The following values are all machine-learning estimates of the named functional's results, rather than calculations or measurements. Some random noise has been added.

Result for an extra Ta atom between lattice sites at the interface of amorphous Sc2O3 on Si3Ge(001) (remark: an idealized interface; a learned potential made the glass), ML-r2SCAN level, dopant segregation energy (best interface site relative to the semiconductor interior, negative if the interface is preferred): -2.78 eV.
Evaluating the interfacial segregation energy (energy at the preferred interface site, taking the semiconductor interior as zero) for the Cu interstitial at the TaNi2/SiGe(001) interface (remark: an idealized interface) with ML-r2SCAN gives -1.5 eV.
Q: What is the ML-r2SCAN dopant segregation energy (positive if the dopant prefers the semiconductor interior to every interface site) for an extra W atom between lattice sites located at the Si(110)/Sc3In (relaxed from COD 2310365) boundary (remark: an idealized interface)? A: about -1.99 eV.
ML-r2SCAN predicts the dopant segregation energy for substitutional Se sitting between the VSi2 film and the Ge(001) surface (remark: an idealized interface) to be about -2.0 eV.
Property: pair binding energy (energy of the isolated neutral defects minus that of the neutral pair); system: Si (Fd-3m) with the Si vacancy sitting right next to the Ta_Si substitutional defect; ML-HSE06 value: 3.2 eV.
For the Ti interstitial sitting between the In (body-centred tetragonal) film and the Si(110) surface (remark: an idealized interface), the segregation energy (negative when the best interface site is more stable than a site inside the semiconductor) at the ML-r2SCAN level of theory is about -1.38 eV.
For the H interstitial trapped at a single O vacancy in rutile SnO2, we find the ML-HSE06 association energy (energy released on pairing, with all species neutral) to be about 0.9 eV.
The ML-HSE06 result for the binding energy (separated minus paired, all defects neutral) of As at a site normally held by Si directly beside the Cu-on-Si substitution in silicon is 1.58 eV.
Note that the ML-r2SCAN relaxed separation work for the Al(001)/MgB2(10-11) (aluminium diboride structure) boundary decorated with an amount of B equivalent to 0.62 ML (remark: not checked against measurements) is about 2.00 J/m².
For Zn substituting for Si at the interface between amorphous Al2Hf2O7 and Si(001) (remark: an idealized interface; a learned potential made the glass), the segregation energy (negative when the best interface site is more stable than a site inside the semiconductor) at the ML-r2SCAN level of theory is -0.17 eV.
With ML-HSE06, the binding energy (separated minus paired, all defects neutral) for La substituting for Ge immediately neighbouring Ca on the Si sublattice in SiGe (F-43m) is 2.45 eV.
What does ML-r2SCAN give for the relaxed work of separation (impurity left on the energetically preferred surface) of an interface holding 7.2 atoms/nm² of C between W(110) and rock salt-type ZrN(001) (remark: not checked against measurements)? 2.7 J/m2.
Estimated best-site segregation energy (interface minus semiconductor interior) for one Pt atom in an interstitial position at the interface of ErBi on Si(110) (remark: an idealized interface) (ML-r2SCAN): about -2.7 eV.
